Estimates, from a fitted model

For each compound: ML-estimated fundamental gap [electronvolts]; ML-estimated bulk modulus [GPa]; ML-estimated maximum zone-centre phonon frequency [THz]
NdO6SbCa2 is 4.08 140 21
Zr2Sb2O9 is 4.25 180 25
Zn2NCl0.8Br0.2 is 3.17 74 19
BaLaPO (P4/nmm) is 1.49 59 13
Zn0.42Hg0.58Se is 0.70 56 6.7
KPr2Ag3Te5 is 1.20 36 5.0
NaSbSe1.7S0.3 is 1.43 24 8.0
Gd4TiS0.16Se3.84O4 is 0.37 80 17
Bi12CO20 is 3.13 65 29
Cu3Y6S10I is 2.09 64 10
Nb4PbO11 is 3.10 150 27
BaLaPr0.06B0.94S4 is 3.22 46 23
Zn0.99Cd0.01Te is 2.26 50 5.5
Cd2Si is 0.51 63 6.2
K2Sn0.6Pb0.4Cl6 is 3.50 13 9.6
PbP0.63Sb1.37Te4 (R-3m) is 0.43 36 6.5
Ga2SiGeS6 is 2.83 34 17
PbTi3O8 is 2.73 190 24
CoAl2S4 is 1.95 67 14
Cs3Nb3(BO6)2 (P-62m) is 3.67 110 36
Cu3Ce6S10P is 1.89 72 11
Pr0.04Nd0.96N is 1.33 140 11
Y0.52Al0.48N is 3.62 150 23
NaLiIn2Se6Si is 2.68 27 14